Machine-learning estimates, not calculations

L12 VIr3(100)/orthorhombic Na3AgO2(001) junction by surrogate r2SCAN+rVV10 (remark: this method failed a lab check: work of separation) → work of separation per unit area 1.99 J m-2
Pnma MoO3(100) on Fm-3m HgF2(110) by surrogate r2SCAN+rVV10 → work of separation per unit area 0.21 J m-2
Pnma Ir3Si4(100) on P-4m2 AlInP2(001) [zincblende (100)] by surrogate r2SCAN+rVV10 (remark: this method failed a lab check: work of separation) → work of separation per unit area 2 J m-2
Fm-3m YSe(100) on C2/m As2Te3(100) by surrogate r2SCAN+rVV10 (remark: this method failed a lab check: work of separation) → work of separation per unit area 0.53 J m-2